Crystal  Symmetry  Case  Functional  Remark  Result
Hf  P63/mmc  dilute Al dopant  ML-r2SCAN  -  heat of solution from its element -0.63 eV
In0.3125Ga0.6875As0.75Sb0.25/InGaAs (62.5% In) heterostructure on GaAs0.375Sb0.625(001)  -  -  ML-HSE06+SOC  this method failed a lab check  hole barrier from the first layer into the second 0.25 eV
Be2MgN2  P-3m1  N vacancy defect  ML-r2SCAN with HSE06 band edges  further charges may be stable  transition level above valence band (+1/0) 4.35 eV
B4C  R-3m  Se dopant on a C site  ML-HSE06  further charges may be stable  transition level above valence band (+1/0) 1.55 eV
amorphous Ta62Zr22La16 oxide  -  -  ML-r2SCAN  a learned potential made the glass  static dielectric constant 20.7
CaIn3Y2  P4/mmm  In–Y antisite pair, charge: 0  ML-r2SCAN  -  energy to exchange two nearby atoms 1.53 eV
AgNbO3/CaZr0.5Ti0.5O3 heterostructure on SrTiO3(001)  -  -  an ML model of a dielectric-dependent hybrid+SOC  this method failed a lab check  hole barrier from the first layer into the second 1.17 eV
Pb  I41/amd  dilute C dopant  ML-r2SCAN  -  heat of solution from its element 3.44 eV
ordered Sc0.125Ga0.875N  Cm  N vacancy defect  ML-DD-RSH-CAM  further charges may be stable  transition level above valence band (+1/0) 3.31 eV
Cs4(OCN)Cl3  I4mm  (103) surface  ML-r2SCAN  -  surface energy 0.17 J/m2
Ba2NpO6Y  C2/m  -  ML-r2SCAN  -  predicted band gap 1.02 eV
Cr7O32PdV8  P-1  -  ML-HSE06  -  predicted band gap 1.90 eV
amorphous Mg68La24Y8 oxide  -  -  ML-r2SCAN+rVV10  a learned potential made the glass  formation energy -3.14 eV/atom
CuGaS2(110)/Ba2NF(0001)  -  -  ML-r2SCAN+rVV10 with HSE06 band edges  -  valence offset (film less substrate) -1.05 eV
BCl2KMg2O3  P1  Be dopant on a B site  ML-HSE06  further charges may be stable  transition level above valence band (0/-1) 1.46 eV
BaH4Mg  Cmc21  -  ML-r2SCAN  -  hole mass 1.03 m_e
ferroelectric orthorhombic ZrO2(100)/AlGaN2(100) [wurtzite (11-20)] stack  -  -  ML-r2SCAN+rVV10  this method failed a lab check  work of separation 3.49 J/m²
ScNb2C2  R-3m  -  ML-r2SCAN  -  shear modulus 101 GPa
Hf5Mg2O12  P-1  -  ML-r2SCAN  -  electronic permittivity by r2SCAN 4.13
Mg  Fm-3m  dilute Mn solute  ML-r2SCAN  -  heat of solution from its element 0.38 eV
4H-SiC–Tm0.8Ta0.2O1.7 interface  -  -  ML-r2SCAN with hybrid band edges  a learned potential made the glass; this method failed a lab check; 4f levels left out  electron barrier 0.31 eV
film of NiSi2(111) on hexagonal MoS2(0001)  -  -  ML-r2SCAN+rVV10 with HSE06 band edges  this method failed a lab check  electron barrier 0.47 eV
Au(001)/PdSi(011) (MnP structure) interface  -  -  ML-r2SCAN+rVV10  this method failed a lab check  work of separation 2.56 J/m²
amorphous S-Ge-As (27 at.% Ge and 26 at.% As, balance S)  -  -  ML-r2SCAN+D3  a learned potential made the glass  formation energy -0.13 eV/atom